ScRu2Ge in Fm-3m; ML-r²SCAN; estimated band gap 0.00 eV
Nb8Fe7Co7Ge12 in Pm; ML-r²SCAN; bulk modulus 166 GPa
a-SiO2/a-HfO2 heterostructure with a ternary oxide interlayer of 75 cation% Na and 25 cation% Ag; ML-r²SCAN (remark: a learned potential made the glass; this method failed a lab check; the HfO2 is largely crystalline); threshold shift -1.539 V
CaMg2P2 in P-3m1; ML-r²SCAN; electronic permittivity by r2SCAN 7.03